Estimated by a model fitted to DFT

Task: estimate the ML-estimated r²SCAN+rVV10 result for a cubic LaMg3(100)/cubic GaN(110) junction (remark: this method failed a lab check: work of separation).
Answer: work of separation 2.15 J/m²